amorphous Ga0.9Pr0.1O0.91N0.39 on monolayer WSe2 by ML-r2SCAN with hybrid band edges (remark: a learned potential made the glass; this method failed a lab check; 4f levels left out) → CBO (insulator − the semiconductor) -0.06 eV
amorphous La0.9Ca0.1O1.45 in contact with SiGe by ML-r2SCAN with hybrid band edges (remark: a learned potential made the glass; this method failed a lab check) → CBO (insulator − the semiconductor) 2.11 eV
amorphous Si0.9Nb0.1O2.05 in contact with InAlAs2 by ML-r2SCAN with hybrid band edges (remark: a learned potential made the glass; this method failed a lab check) → CBO (insulator − the semiconductor) 2.36 eV
amorphous Ta0.8Ba0.2O2.2 on monolayer WS2 by ML-r2SCAN with hybrid band edges (remark: a learned potential made the glass; this method failed a lab check) → CBO (insulator − the semiconductor) 1.32 eV
amorphous Y0.9Si0.1O1.55 in contact with InGaSb2 by ML-r2SCAN with hybrid band edges (remark: a learned potential made the glass; this method failed a lab check) → CBO (insulator − the semiconductor) 2.93 eV
amorphous Hf0.8La0.2O1.38N0.35 in contact with InAs by ML-r2SCAN with hybrid band edges (remark: a learned potential made the glass; this method failed a lab check) → CBO (insulator − the semiconductor) 2.94 eV
amorphous Sc0.7Al0.3O1.5 on InSb by ML-r2SCAN with hybrid band edges (remark: a learned potential made the glass; this method failed a lab check) → CBO (insulator − the semiconductor) 3.38 eV
amorphous Sc0.8Ta0.2O1.7 in contact with 1L-WS2 by ML-r2SCAN with hybrid band edges (remark: a learned potential made the glass; this method failed a lab check) → CBO (insulator − the semiconductor) 1.90 eV
amorphous Ti0.8Ga0.2O1.9 on 4H-SiC by ML-r2SCAN with hybrid band edges (remark: a learned potential made the glass; this method failed a lab check) → CBO (insulator − the semiconductor) -0.25 eV
amorphous B0.7Y0.3O1.5 on Si by ML-r2SCAN with hybrid band edges (remark: a learned potential made the glass; this method failed a lab check) → CBO (insulator − the semiconductor) 2.58 eV
amorphous Ge0.8Sc0.2O1.9 on monolayer WSe2 by ML-r2SCAN with hybrid band edges (remark: a learned potential made the glass; this method failed a lab check) → CBO (insulator − the semiconductor) 0.06 eV
amorphous Ba0.7Al0.3O1.15 on Si3Ge by ML-r2SCAN with hybrid band edges (remark: a learned potential made the glass; this method failed a lab check) → CBO (insulator − the semiconductor) 1.60 eV
amorphous Hf0.6Y0.4O1.8 in contact with 1L-MoS2 by ML-r2SCAN with hybrid band edges (remark: a learned potential made the glass; this method failed a lab check) → CBO (insulator − the semiconductor) 2.96 eV
amorphous Ga0.6Si0.4O1.7 in contact with SiGe by ML-r2SCAN with hybrid band edges (remark: a learned potential made the glass; this method failed a lab check) → CBO (insulator − the semiconductor) 0.90 eV
amorphous BO1.29N0.14 in contact with Si3Ge by ML-r2SCAN with hybrid band edges (remark: a learned potential made the glass; this method failed a lab check) → CBO (insulator − the semiconductor) 3.83 eV
amorphous Al0.5In0.5O0.33N0.78 in contact with InAlAs2 by ML-r2SCAN with hybrid band edges (remark: a learned potential made the glass; this method failed a lab check) → CBO (insulator − the semiconductor) -0.44 eV